Estimates for ideal, clean interfaces

Calculations on YScO3 (100) (Pnma) covered by SrSn (111) (Cmcm) with ML-estimated r2SCAN+rVV10 (remark: this method failed a lab check: work of separation) yield a W_sep of 1.1 J m-2.

With ML-estimated r2SCAN+rVV10, we obtain for Co2Si (101) (Pnma) covered by MoP (10-10) (P-6m2) a W_sep of 3.9 J m-2.

With ML-estimated r2SCAN+rVV10, we obtain for BaBiO3 (111) (C2/m) covered by Pt2Ge3 (100) (Pnma) (remark: this method failed a lab check: work of separation) a W_sep of 1.9 J m-2.

Calculations on Pnma CoB(210) on Pbam PbZrO3(100) with ML-estimated r2SCAN+rVV10 (remark: this method failed a lab check: work of separation) yield a W_sep of 1 J m-2.

With ML-estimated r2SCAN+rVV10, we obtain for Pnma Ni3B(010) on P63/mmc Hf2S(0001) a W_sep of 5.2 J m-2.

Calculations on Mo2GaC (0001) (P63/mmc) covered by AuSn4 (010) (Ccce) with ML-estimated r2SCAN+rVV10 yield a W_sep of 3.2 J m-2.

With ML-estimated r2SCAN+rVV10, we obtain for YRh2 (110) (Fd-3m) covered by YH2 (110) (Fm-3m) a W_sep of 2.8 J m-2.

With ML-estimated r2SCAN+rVV10, we obtain for Cu (110) (Fm-3m) covered by TaAs (001) (I41md) a W_sep of 3.9 J m-2.

Calculations on Pb (100) (Fm-3m) covered by Pd (111) (Fm-3m) with ML-estimated r2SCAN+rVV10 yield a W_sep of 2.9 J m-2.

With ML-estimated r2SCAN+rVV10, we obtain for Cr(110) on CaMoO4(112) (scheelite structure) (remark: this method failed a lab check: a work of adhesion's change between two substrates) a W_sep of 1.4 J m-2.

With ML-estimated r2SCAN+rVV10, we obtain for TaN (10-11) (P-6m2) covered by Sn (110) (I41/amd) a W_sep of 3 J m-2.

With ML-estimated r2SCAN+rVV10, we obtain for MoO3 (100) (Pnma) covered by LaMg3 (100) (Fm-3m) (remark: this method failed a lab check: work of separation) a W_sep of 4.8 J m-2.

With ML-estimated r2SCAN+rVV10, we obtain for Cmcm NiB(110) on Pnma CoB(210) a W_sep of 3.6 J m-2.

With ML-estimated r2SCAN+rVV10, we obtain for TbHg (111) (Pm-3m) covered by Ir (100) (Fm-3m) a W_sep of 4.5 J m-2.

Calculations on CaGe2O5 (100) (P-1) covered by Ta2O5 (110) (C2/c) with ML-estimated r2SCAN+rVV10 yield a W_sep of 1.4 J m-2.

With ML-estimated r2SCAN+rVV10, we obtain for P4/mmm K2PtCl4(111) on R-3m MgCN2(01-12) a W_sep of 0.3 J m-2.